A fitted model's guesses for real and hypothetical materials (not calculations).

Within an ML model of a dielectric-dependent hybrid + SOC, β-AlGaO3/β-Al1.5In0.5O3 on β-In0.25Ga1.75O3(−201) (remark: this method failed a lab check) is found to have a valence band lineup (first layer measured from the second layer) of 0.0 eV. Within an ML model of a dielectric-dependent hybrid + SOC, the PbTi0.5Sn0.5O3/Sr0.5Ca0.5Hf0.75Sn0.25O3 heterojunction, coherently strained to (001)-oriented BaZr0.75Ti0.25O3 (remark: this method failed a lab check) is found to have a valence band lineup (first layer measured from the second layer) of 1.2 eV. the β-Ga1.75In0.25O3/β-AlGaO3 heterojunction, coherently strained to (001)-oriented β-AlIn0.25Ga0.75O3 was studied in an ML model of a dielectric-dependent hybrid + SOC (remark: this method failed a lab check), where its valence band lineup (first layer measured from the second layer) equals 0.1 eV. CaZrO3/AgTaO3 on SrTiO3(001) was studied in an ML model of a dielectric-dependent hybrid + SOC (remark: this method failed a lab check), where its valence band lineup (first layer measured from the second layer) equals -1.0 eV. Within an ML model of a dielectric-dependent hybrid + SOC, the Sr0.5Ba0.5ZrO3/PbTi0.75Zr0.25O3 heterojunction, coherently strained to (001)-oriented KNbO3 (remark: this method failed a lab check) is found to have a valence band lineup (first layer measured from the second layer) of -1.4 eV. the β-AlGa0.75In0.25O3/β-Al0.5In0.25Ga1.25O3 heterojunction, coherently strained to (001)-oriented β-Al0.5In0.25Ga1.25O3 was studied in an ML model of a dielectric-dependent hybrid + SOC (remark: this method failed a lab check), where its valence band lineup (first layer measured from the second layer) equals -0.2 eV. the β-In0.5Al1.5O3/β-AlGa0.5In0.5O3 heterojunction, coherently strained to (001)-oriented β-Ga2O3 was studied in an ML model of a dielectric-dependent hybrid + SOC (remark: this method failed a lab check), where its valence band lineup (first layer measured from the second layer) equals -0.3 eV. Within an ML model of a dielectric-dependent hybrid + SOC, the SrTi0.5Sn0.5O3/KSbO3 heterojunction, coherently strained to (001)-oriented SrTiO3 (remark: this method failed a lab check) is found to have a valence band lineup (first layer measured from the second layer) of 0.1 eV. β-Al0.5In0.25Ga1.25O3/β-Al0.75Ga1.25O3 on β-Al1.5Ga0.5O3(010) was studied in an ML model of a dielectric-dependent hybrid + SOC (remark: this method failed a lab check), where its valence band lineup (first layer measured from the second layer) equals 0.2 eV. the BaGe0.5Hf0.5O3/LaLu0.5Sc0.5O3 heterojunction, coherently strained to (001)-oriented Ba0.5Pb0.5Sn0.5Ti0.5O3 was studied in an ML model of a dielectric-dependent hybrid + SOC (remark: this method failed a lab check), where its valence band lineup (first layer measured from the second layer) equals -0.6 eV. NaTaO3/K0.5Ag0.5TaO3 on Ba0.5Pb0.5TiO3(001) was studied in an ML model of a dielectric-dependent hybrid + SOC (remark: this method failed a lab check), where its valence band lineup (first layer measured from the second layer) equals -0.3 eV. Within an ML model of a dielectric-dependent hybrid + SOC, the NaTaO3/Sr0.5Pb0.5Sn0.75Ge0.25O3 heterojunction, coherently strained to (001)-oriented NdGaO3 (remark: this method failed a lab check) is found to have a valence band lineup (first layer measured from the second layer) of -1.1 eV. the BiScO3/BiSc0.25Al0.75O3 heterojunction, coherently strained to (001)-oriented BiAl0.75Sc0.25O3 was studied in an ML model of a dielectric-dependent hybrid + SOC (remark: this method failed a lab check), where its valence band lineup (first layer measured from the second layer) equals 0.2 eV. NaTa0.25Sb0.75O3/KTa0.75Sb0.25O3 on K0.5Ag0.5TaO3(001) was studied in an ML model of a dielectric-dependent hybrid + SOC (remark: this method failed a lab check), where its valence band lineup (first layer measured from the second layer) equals -0.1 eV. Ba0.5Pb0.5TiO3/SrSnO3 on SrTiO3(001) was studied in an ML model of a dielectric-dependent hybrid + SOC (remark: this method failed a lab check), where its valence band lineup (first layer measured from the second layer) equals 1.8 eV. La0.5Bi0.5InO3/PbSnO3 on Ba0.5Sr0.5HfO3(001) was studied in an ML model of a dielectric-dependent hybrid + SOC (remark: this method failed a lab check), where its valence band lineup (first layer measured from the second layer) equals 0.1 eV.